Machine-learning estimates, not calculations

Calculations on the Y-on-Zn substitution paired with the V_In defect at nearest-neighbour distance in InGaZnO4 (P2/m) (an ordered alloy) with ML-HSE06 yield a binding energy (positive if they attract) (Y_Zn(+1) + v_In(-3) → Y_Zn–v_In(-2)) of 1.17 eV.

With estimated HSE06, we obtain for the nearest-neighbour pair of S substituting for O and the Be interstitial in theta-Al2O3 (C2/m) a charge-conserving binding energy for S_O(0) + Be_i(+2) → S_O–Be_i(+2) of 0.18 eV.

With estimated HSE06, we obtain for Be replacing a Hf atom paired with N replacing an O atom in HfO2 (Pca21) a fixed-charge binding energy for Be_Hf(0) + N_O(+3) → Be_Hf–N_O(+3) of 4.63 eV.

Calculations on the Si vacancy next to Lu occupying one Si site in low quartz (SiO2) with estimated HSE06 yield a pair binding energy for a Fermi level at mid-gap of 3.16 eV.